| Crystal | Symmetry | Functional | Remark | Result |
|---|---|---|---|---|
| Ba2CaSn3F18 | C2/c | ML-DFT-r2SCAN | - | G-modulus 22 GPa |
| Si0.96875Ge0.03125/GaAs0.5Sb0.5 on Ge(110) | - | ML-HSE06 + SOC | this method failed a lab check | valence band offset of Si0.96875Ge0.03125 with respect to GaAs0.5Sb0.5 -0.7 eV |
| calcium indium phosphide Ca3In2P4 | C2/c, No. 15 | ML-DFT-r2SCAN | - | static dielectric constant κ 21 |
| Si0.43B0.21Zr0.2Ti0.16O0.758N0.758 glass | - | ML-r²SCAN with HSE06's shift | a learned potential made the glass; this method failed a lab check | estimated band gap energy by the Tauc method 3.3 eV |